Properties predicted by machine learning (not calculations).

Formula; Symmetry; System; Method; Work function φ [eV]
cubic Sc6Zr2CN6; Fm-3m; (331) slab; ML-PBEsol; 2.7